Learned estimates of DFT results (not calculations)

ML-r²SCAN+rVV10 run on amorphous Zr56Mo18Bi16Hf10 oxide (remark: a learned potential made the glass) finished: Young's modulus = 100 GPa
ML-DFT-r2SCAN run on Sr₄Ca₇Sn₆Pd₃Au (R3m) finished: plasma frequency = 2.03 eV